Predictions of a model fitted to DFT for possibly hypothetical materials

Task: estimate the ML-r²SCAN result for beta-sodium thiophosphate.
Answer: binding energy of the electron polaron 81 meV

Q: What does ML-r²SCAN give for monoclinic Ga$_{3}$AuNb$_{12}$ (Pm)?
A: The atomic volume is 17 Å³/atom.

Q: What does ML-r²SCAN give for orthorhombic Pb$_{2}$Mg$_{3}$Li$_{3}$N$_{2}$ (Imm2)?
A: The vibrational free energy at 200 K is 32 meV atom⁻¹.

Task: estimate the ML-r2SCAN+U and HSE06 result for rhombohedral GaNiCr$_{2}$O$_{6}$ (R3).
Answer: highest piezoelectric d constant for shear deformation 6 pC/N

Q: What does ML-r²SCAN give for Ca5Ag2Sb (I4/mcm)?
A: The volume-specific absorption cross-section σ$_{abs}$/V of a small sphere in H₂O (400–700 nm) is 35 μm²/μm³.

Q: What does ML-r²SCAN give for a neutral vacant Cl site in orthorhombic Mn$_{8}$BrClO$_{2}$ (P2$_{1}$2$_{1}$2)?
A: The net moment change per monovacancy (ΔM$_{vac}$) is 0.41 μB.

Q: What does ML-r²SCAN give for cubic Ga$_{8}$Zn$_{8}$Sr$_{3}$Ba$_{3}$ (F-43m)?
A: The B/G is 1.6.

Task: estimate the ML-r2SCAN with HSE06 band edges result for the interface between Zr$_{3}$In and 4H-SiC(000-1) (remark: this method failed a lab check).
Answer: E$_{F}$ − E$_{v}$ at the interface 2.1 eV